Estimates from a network trained on simulations for real and hypothetical materials (not calculations).

BeAs2 (space group P41212) | ML-r²SCAN | total infrared intensity 226 km/mol
monoclinic CuAuSiSe3 (space group Cc, no. 9) | ML-r²SCAN | largest harvesting figure 0.5 GPa
strontium(0001) [P63/mmc]/indium arsenide (111)A [F-43m] Schottky contact | ML-r2SCAN+rVV10 with HSE06 band edges (remark: this method failed a lab check) | hole barrier 0.6 eV
monoclinic Cs2CdP2O7 (space group C2/c, no. 15), evaluated at temperature T = 300 K | ML-r²SCAN | frequency below which heat is carried (90%) 181 cm-1
trigonal HfCu2Zn2 (space group P3, no. 143) | ML-r²SCAN | highest plasma frequency 4.3 eV
rhombohedral RhAlO3 (space group R-3c, no. 167) | ML-r²SCAN | Poisson ratio 0.28
triclinic MnFeSiO5 (space group P-1, no. 2) | ML-r²SCAN | transverse sound speed 4.0 km/s
cubic S3Pu4O12 (space group Im-3, no. 204) | ML-r²SCAN | distance to the next conduction band of its spin 0.0 eV
hexagonal MgIO2(CO3) (space group P63/mmc, no. 194) | ML-r2SCAN shifted to the HSE06 gap | efficiency of an ideal solar cell 0.5 μm thick by direct absorption 4 %
hexagonal Y3Pd2Ga3Ge (space group P-62m, no. 189) | ML-r²SCAN | interband ε2 (0.5 eV) 40
cubic Bi2Ce2O7 (space group Fd-3m, no. 227) | ML-r2SCAN shifted to the HSE06 gap | estimated onset above band gap 0.16 eV
orthorhombic Na2Li3AlS2O2 (space group Ibam, no. 72), evaluated at temperature T = 300 K | ML-r²SCAN | lattice thermal diffusivity 1.1 mm²/s
Cu74W26 amorphous alloy | ML-r²SCAN (remark: a learned potential made the glass) | mean bond length 2.63 Å
hexagonal TlScO4 (space group P63/mcm, no. 193) | ML-r²SCAN | Young's modulus 118 GPa
rhombohedral Pb4PdS4 (space group R3m, no. 160), evaluated at temperature T = 300 K | ML-r²SCAN | tunnelling percent of conductivity 25
tetragonal Zr2Ni9Sb (space group P4/mmm, no. 123) | ML-r²SCAN | Debye temperature 434 K
triclinic CuP10 (space group P-1, no. 2) | ML-r2SCAN+rVV10 shifted to the HSE06 gap | refractive index at 589 nm 3.7
TiAsN (space group C2/m) | ML-r²SCAN | highest plasma frequency 5.3 eV
monoclinic K2Cu2NpS4 (space group C2/m, no. 12) | ML-HSE06 | electronic polarisability 28 Å³ per formula unit
orthorhombic SrLa2TiNb3 (space group Imm2, no. 44) | ML-r²SCAN | states at Fermi level 1.0 per eV per atom
tetragonal Th2SnTe2 (space group I4/mmm, no. 139) | ML-r²SCAN | width of hyperbolic range 0.06 eV
Ba2ScInS5 (space group Cmc21) | ML-r2SCAN+rVV10 and r2SCAN | mean longitudinal polar phonon 32 meV
orthorhombic ScCo2Si (space group Cmcm, no. 63) | ML-r²SCAN | transverse sound speed 3.8 km/s
orthorhombic Sr4CuPtO8 (space group Cmmm, no. 65) | ML-r2SCAN+U | magnetisation 0.09 T